Approximate values: calculated results with some random noise added.

Q: What is the approximate r2SCAN meta-GGA binding energy (positive if they attract) (F_O(+1) + Ge_La(-1) → F_O–Ge_La(0)) for the Ge–F complex (Ge(La)–F(O)) in hexagonal lanthanum oxide? A: about 0.43 eV.
The upper bound on the migration barrier (within the (0 0 1) plane) obtained with approximate r2SCAN meta-GGA for migration of the P(Si)–V(Si) pair in C54 titanium disilicide (#70) is about 0.62 eV.
Our approximate HSE06 hybrid DFT estimate of the segregation energy (from the interior of Si0.25Ge0.75) for Br_i at the Ge/Si0.25Ge0.75(001) heterointerface (1.59 × 10¹⁴ atoms per square centimeter) (remark: the alloy is an ordered stand-in) is about -0.1 eV.
We consider the Ti–Mg complex (Ti(Hf)–Mg(Hf)) in ferroelectric orthorhombic hafnium oxide (remark: the host may rearrange around Mg_Hf–Ti_Hf(0)), for which the approximate PBE0 transition level above valence band (0/-2) is 1.90 eV.
Based on approximate r²SCAN+rVV10 with HSE06 band edges, the electron barrier for the single-layer InSe/NbN(100) interface (remark: the sheet didn't stay whole; this method failed a lab check: a barrier's change between two contacts, against spectra) is estimated at about 0.5 eV.
For migration of the Cu(Cd)–V(Cd) pair in cadmium telluride (charge state -2, unpaired electrons: 1), the top of the highest hop in which the guest moves expected from approximate HSE06 hybrid DFT is 0.86 eV.
In this work, the segregation energy per defect for the Cu Σ7(123) GB with interstitial S at site 3 and substitutional C at the compressed site (2× supercell) at the approximate r²SCAN (Ansatz, on a learned potential's structure, mesh ang: 32) level is about -0.43 eV.
The value we adopt for the approximate r²SCAN (VASP, relaxed) shift of the electron barrier of a-Pt0.50Si0.50/Si (contact sample 3, dopant: As_Si, plane 4, site 1, NN: 4 Si) is -0.85 eV.
